A fitted model's guesses (not first-principles results):

ML-r2SCAN run on intermetallic NdCoFe5 (P4/mmm) finished: vt = 2.43 km s⁻¹
ML-r2SCAN run on CuDy3GeS7 (P63) finished: vt = 2.44 km s⁻¹